Output of a DFT surrogate for materials that may not exist (not calculations):

## pyrochlore Sc2Mn2O7
ML-r²SCAN, quasi-harmonic to first order results
mean linear thermal expansion coefficient at 300 K from r2SCAN: 8.5 10⁻⁶/K

## CaCu2GeSe4 [#121]
ML-r²SCAN+rVV10, quasi-harmonic to first order results
mean linear thermal expansion coefficient at 300 K from r2SCAN: 9.2 10⁻⁶/K

## TiTa3C [P4/nmm]
ML-r²SCAN, quasi-harmonic to first order results
mean linear thermal expansion coefficient at 300 K from r2SCAN: 5.6 10⁻⁶/K

## Ag4TaNb3O12 [#146]
ML-r2SCAN meta-GGA results
average linear thermal expansion coefficient at 300 K: 8.9 10⁻⁶/K